ML-DFT (r2SCAN) predicts that HoP5O14 (space group C2/c, #15) has an electronic contribution to the dielectric constant from r2SCAN of 2.59.

ML-DFT (r2SCAN) gives MgCaSi2P4 (space group I-4) an optical dielectric constant of 8.3.

ML-DFT (r2SCAN) predicts that Bi3GdO6 (space group Ia-3, #206) has an electronic contribution to the dielectric constant from r2SCAN of 5.27.

ML-DFT (r2SCAN) gives AuInS2 (space group R-3m, #166) an optical dielectric constant of 6.75.

ML-r²SCAN and HSE06 predicts that Ba2Cu(AsO4)2 (space group C2/m, #12) has an optical dielectric constant of 2.84.

ML-HSE06, on the structure from r²SCAN predicts that RaGd2O4 (space group Pnma, #62) has an ion-clamped dielectric constant from the HSE06 hybrid functional of 3.98.

ML-r²SCAN and HSE06 gives Sr2Al3CrS8 (space group R-3m, #166) an optical dielectric constant of 5.25.

ML-DFT (r2SCAN) predicts that Ca3Sn2 (space group P43212, #96) has an optical dielectric constant of 20.5.

ML-hybrid DFT (HSE06) predicts that GaZrCN (space group P3m1, #156) has an optical dielectric constant of 8.8.

ML-DFT (r2SCAN) predicts that K3Li10SnP3Se16 (space group I-42m, #121) has an optical dielectric constant of 4.54.

ML-PBEsol+U predicts that NaNd2OsO6 (space group P21/c, #14) has an optical dielectric constant of 5.39.

ML-DFT (r2SCAN) gives cordierite (Mg2Al4Si5O18) an optical dielectric constant of 2.33.